A fitted model's guesses for possibly hypothetical materials:

ML-r²SCAN+U run on Sr2As3PW2O16 (P-1) finished: Poisson ratio = 0.27
ML-r2SCAN run on Pd5TaPt2 (P-4m2) finished: Poisson ratio = 0.34
ML-r²SCAN+rVV10 run on Nb2PTe2 (R-3m) finished: Poisson ratio = 0.25
ML-r2SCAN run on In8AsSe3S4 (P-31m) finished: Poisson ratio = 0.30